Surrogate-model predictions

Crystal & Theory & Work of separation [J/m²] \\
\hline
P4/mmm FePt(001)/Cmcm Hf$_3$AlN(001) & ML-predicted r²SCAN+rVV10 & 4.22 \\
I$\bar{4}$2d AgGaSe$_2$(103)/C2/m Ga$_2$O$_3$(100) & ML-predicted r²SCAN+rVV10 & 0.32 \\